Estimates, from a fitted model

Columns: ML-estimated Debye temperature Θ_D [K]; ML-estimated formation enthalpy [eV/atom]
Mn3Al2H12: 542 -0.11
Y0.2Pt0.8: 259 -0.70
ErBiPt: 207 -1.06
CaCu2As2: 281 -0.58
Li2Ni2InSb: 276 -0.37
Nb5Ge2C: 429 -0.58
Rb0.019Na0.931Ni1.86S2: 302 -0.69
Sr2Pt6P5: 239 -0.85
IOs3: 219 0.19
BaCu3Ru4O12 (Im-3): 475 -1.29
Cr3FeAu5: 213 -0.03
SrMg2O: 365 -1.37
Y2FeCu: 273 -0.11
Tm2AlC4: 462 -0.38
Sb3Ni: 239 -0.17
Ba3Zn3CoAs3F6: 280 -2.31